At the ML-r2SCAN level, SrCo2Si in R-3m shows a lattice vibrational free energy at 298 K of -12 meV atom⁻¹.
According to ML-r2SCAN, NbSbS2 in P-6m2 has a lattice vibrational free energy at 298 K of -6 meV atom⁻¹.